Estimates, from a fitted model

Columns: ML-estimated Young modulus [GPa]; ML-estimated θ_D [K]; ML-estimated heat of formation [eV/atom]; ML-estimated volume per atom [Å³]; ML-estimated thermal conductivity [W/m·K]
EuCu2GeTe4, 46.9, 180, -0.58, 27.8, 1.36
Sr8Si27Ga8Ge11, 101, 350, -0.26, 20.7, 8.5
Al0.91Zn0.09, 93, 430, -0.05, 16.84, 98